Machine-learning estimates, not calculations

formula  theory  remark  work of separation [J/m²]
tetragonal tin (100) with a hexagonal Ta2AlC (0001) overlayer  surrogate r2SCAN+rVV10  -  3.3
rhombohedral alumina (11-23) with a hexagonal Ti2InN (0001) overlayer  surrogate r2SCAN+rVV10  this method failed a lab check: work of separation  2.5
rhombohedral RbDyS2 (10-11) with a bcc molybdenum (110) overlayer  surrogate r2SCAN+rVV10  this method failed a lab check: work of separation  1.4
hexagonal SrAgP (10-10) with a hexagonal palladium silicide (10-10) overlayer  surrogate r2SCAN+rVV10  this method failed a lab check: work of separation  1.8